formula	symmetry	method	CIELAB lightness L*
Nd$_3$Si$_4$Ni$_6$Ag$_{12}$	P$\bar{3}$m1, #164	ML-r2SCAN	79.2
BrPt$_2$GaSi	P$\bar{3}$, #147	ML-r2SCAN	69.7
Sc8Pa4As9Se3	Cm	ML-r2SCAN	65.1
Y$_2$NiPtGa$_4$	Amm2, #38	ML-r2SCAN	77.3
Cr$_3$Pt$_{20}$B$_6$	Fm$\bar{3}$m, #225	ML-r2SCAN	79.8
LaSnZnAl2	Fm-3m	ML-r2SCAN	83.5
BaAl$_5$CrFe$_7$Cu$_7$	R$\bar{3}$m, #166	ML-r2SCAN	79.1
NiRhAu$_2$	P4mm, #99	ML-r2SCAN	86.0
Mg2FeAl3	R-3m	ML-r2SCAN	83.5
Np$_4$BiNAl$_2$	Cmcm, #63	ML-r2SCAN+rVV10	74.3
Ti$_4$AuTlC$_2$	P$\bar{6}$m2, #187	ML-r2SCAN	75.1
Ca2Pd6Si	R-3m	ML-r2SCAN	78.2
LuLi2Si2	I4/mmm	ML-r2SCAN	74.1
Y$_4$Al$_{11}$Si	Pmmm, #47	ML-r2SCAN	84.3
Nb$_4$Mg$_4$Ir$_5$	I4/m, #87	ML-r2SCAN	79.3
La$_3$YCu$_6$Si$_3$Ge$_2$	Amm2, #38	ML-r2SCAN	74.8
Ca2Pt4AuSi3	P-4m2	ML-r2SCAN	79.6
Sr$_3$Mn$_2$In$_9$	Immm, #71	ML-r2SCAN	82.0
Ba$_2$Au$_7$In	P$\bar{4}$m2, #115	ML-r2SCAN	79.6
BaSr$_3$Mg$_3$Zn$_6$Co	P$\bar{4}$m2, #115	ML-r2SCAN	83.6
Pt$_5$Au$_2$Si	Pbam, #55	ML-r2SCAN	82.5
TaIr$_3$Os$_3$Rh	R3m, #160	ML-r2SCAN	82.6
Sr7ThAl3Ge7Au7	P1	ML-r2SCAN	75.3
ScIr$_2$Zn$_2$Ga	P$\bar{3}$m1, #164	ML-r2SCAN	80.5